Neural-network predictions for known or invented materials.

Task: estimate the ML-HSE06 result for Bi6 Mo2 O15 [C2, No. 5].
Answer: electronic polarisability 51 Å³ per formula unit

Q: What does ML-r²SCAN+rVV10 give for Cu3 In4 Pu1 Zn2 [R-3c, No. 167]?
A: The interband ε2 (3 eV) is 14.